Approximate values: calculated results with some random noise added.

With the approximate DFT-r2SCAN functional, the (2-/1-) charge transition level above the VBM for an Al_C-V_C pair in cubic diamond (carbon) works out to about 2.28 eV.
At the approximate PBE0 level, the (0/2+) charge transition level above the VBM for C on O's site next to Hf on In's site in bixbyite In2O3 (Ia-3) (remark: C_O–Hf_In(+2) has rearranged away from the named sites) is 2.4 eV.
System: a F_O-N_O pair in theta-alumina; functional: approximate DFT-r2SCAN; (0/1+) charge transition level above the VBM: about 0.8 eV.
Approximate PBE0 puts the (1-/0) charge transition level above the VBM for La_Zr in HfZrO₄ (HZO) (Pc, no. 7, chemically ordered alloy) at 1.36 eV.
The value we adopt for the approximate DFT-HSE06 (2+/4+) charge transition level above the VBM of a N_O-Sn_Hf pair in baddeleyite-type hafnium oxide is about 1.97 eV.
